{"compound": "B2 S2 Se2 Zn1", "space_group": "C2", "system": "T = 300 K", "method": "ML-r2SCAN+rVV10", "constant-volume heat capacity [MJ/(m³ K)]": 1.9}
{"compound": "F3 Y1", "space_group": "P1", "system": "T = 300 K", "method": "ML-r²SCAN", "constant-volume heat capacity [MJ/(m³ K)]": 2.9}
{"compound": "YLuV2O8", "space_group": "I-4m2", "system": "at 300 K", "method": "ML-r²SCAN", "constant-volume heat capacity [MJ/(m³ K)]": 2.4}
{"compound": "Ag2 Co1 Ge1 S7 Sr4", "space_group": "C2/c", "system": "T = 300 K", "method": "ML-r2SCAN+rVV10", "constant-volume heat capacity [MJ/(m³ K)]": 1.7}
{"compound": "Al1 H6 Li1 Rb2", "space_group": "R3̄m", "system": "T = 300 K", "method": "ML-r²SCAN", "constant-volume heat capacity [MJ/(m³ K)]": 1.6}
{"compound": "Br9 Cr2 Cs3", "space_group": "P6₃/mmc", "system": "T = 300 K", "method": "ML-r2SCAN+U+rVV10", "constant-volume heat capacity [MJ/(m³ K)]": 1.2}
{"compound": "RbGdZnTe3", "space_group": "R3m", "system": "at 300 K", "method": "ML-r2SCAN+rVV10", "constant-volume heat capacity [MJ/(m³ K)]": 1.2}
{"compound": "Br1 O4 W1 Y1", "space_group": "P1̄", "system": "T = 300 K", "method": "ML-r²SCAN", "constant-volume heat capacity [MJ/(m³ K)]": 1.8}
{"compound": "Ge1 S10 Sb4 Sr2", "space_group": "P3̄1m", "system": "T = 300 K", "method": "ML-r2SCAN+rVV10", "constant-volume heat capacity [MJ/(m³ K)]": 1.5}
{"compound": "KBiO2", "space_group": "P21/m", "system": "at 300 K", "method": "ML-r2SCAN+rVV10", "constant-volume heat capacity [MJ/(m³ K)]": 1.9}
{"compound": "Sr2CuO2Br", "space_group": "R-3m", "system": "at 300 K", "method": "ML-r²SCAN", "constant-volume heat capacity [MJ/(m³ K)]": 1.6}
{"compound": "SiAsSe", "space_group": "Pca21", "system": "at 300 K", "method": "ML-r²SCAN", "constant-volume heat capacity [MJ/(m³ K)]": 1.5}
{"compound": "SrNa2SnS4", "space_group": "P3121", "system": "at 300 K", "method": "ML-r²SCAN", "constant-volume heat capacity [MJ/(m³ K)]": 1.5}
{"compound": "Al2 Cl8 Zn1", "space_group": "C2/m", "system": "T = 300 K", "method": "ML-r2SCAN+rVV10", "constant-volume heat capacity [MJ/(m³ K)]": 1.5}
{"compound": "Al3 F9 O2 Zr1", "space_group": "P2₁", "system": "T = 300 K", "method": "ML-r²SCAN", "constant-volume heat capacity [MJ/(m³ K)]": 2.9}
{"compound": "O2 S1 Sm2", "space_group": "P3̄m1", "system": "T = 300 K", "method": "ML-r²SCAN", "constant-volume heat capacity [MJ/(m³ K)]": 2.0}
{"compound": "Ga1 Mg1 S7 Y3", "space_group": "P6₃", "system": "T = 300 K", "method": "ML-r²SCAN", "constant-volume heat capacity [MJ/(m³ K)]": 1.8}
{"compound": "S2 Sb1", "space_group": "P2₁", "system": "T = 300 K", "method": "ML-r2SCAN+rVV10", "constant-volume heat capacity [MJ/(m³ K)]": 1.6}
{"compound": "Ge9 Mn2 Ni7 O48 P6 Si3", "space_group": "P2₁/c", "system": "T = 300 K", "method": "ML-r2SCAN+U", "constant-volume heat capacity [MJ/(m³ K)]": 2.6}
{"compound": "Al1 Ba1 F1 O4 Sr2", "space_group": "I4/mcm", "system": "T = 300 K", "method": "ML-r²SCAN", "constant-volume heat capacity [MJ/(m³ K)]": 2.3}
{"compound": "BaSrSi2N4", "space_group": "P-1", "system": "at 300 K", "method": "ML-r²SCAN", "constant-volume heat capacity [MJ/(m³ K)]": 2.0}
{"compound": "Ga2 S5 Zn2", "space_group": "P2₁", "system": "T = 300 K", "method": "ML-r²SCAN", "constant-volume heat capacity [MJ/(m³ K)]": 1.8}
{"compound": "As2 H2 Lu2 O10 Zn1", "space_group": "P1̄", "system": "T = 300 K", "method": "ML-r2SCAN+U", "constant-volume heat capacity [MJ/(m³ K)]": 2.5}
{"compound": "MnGeS3", "space_group": "C2/c", "system": "at 300 K", "method": "ML-r2SCAN+U", "constant-volume heat capacity [MJ/(m³ K)]": 1.8}
{"compound": "Cl3 O6 U1 Y3", "space_group": "P6₃/m", "system": "T = 300 K", "method": "ML-r²SCAN", "constant-volume heat capacity [MJ/(m³ K)]": 2.2}
{"compound": "Cu1 Ge2 S4", "space_group": "P321", "system": "T = 300 K", "method": "ML-r²SCAN", "constant-volume heat capacity [MJ/(m³ K)]": 1.7}
{"compound": "Sr2LaCoO5", "space_group": "P21/m", "system": "at 300 K", "method": "ML-r2SCAN+U", "constant-volume heat capacity [MJ/(m³ K)]": 2.3}
{"compound": "Bi1 Co4 Ho2 O14 Ti1", "space_group": "Cc", "system": "T = 300 K", "method": "ML-r2SCAN+U", "constant-volume heat capacity [MJ/(m³ K)]": 2.8}
{"compound": "Au1 Cs6 H5", "space_group": "C2/m", "system": "T = 300 K", "method": "ML-r²SCAN", "constant-volume heat capacity [MJ/(m³ K)]": 1.0}
{"compound": "Ba2 Ca3 Ge2 In6 Te16", "space_group": "P4/nbm", "system": "T = 300 K", "method": "ML-r2SCAN+rVV10", "constant-volume heat capacity [MJ/(m³ K)]": 1.2}
{"compound": "Cu1 I2 La2 Rh1 S2", "space_group": "P4̄m2", "system": "T = 300 K", "method": "ML-r²SCAN", "constant-volume heat capacity [MJ/(m³ K)]": 1.5}
{"compound": "Co1 P1 Te1", "space_group": "P2₁3", "system": "T = 300 K", "method": "ML-r²SCAN", "constant-volume heat capacity [MJ/(m³ K)]": 2.2}